Machine-learning estimates, not calculations

ML-estimated HSE06 predicts that Ga_{i} migration in aluminum arsenide (q=-1) has a migration barrier of 1.07 eV.